# Output of a DFT surrogate

| crystal | space group | method | plasma frequency [eV] |
|---|---|---|---|
| Co1 Mn3 Ni1 Rh5 Sr2 Zn1 | P3m1, #156 | ML-r2SCAN | 2.80 |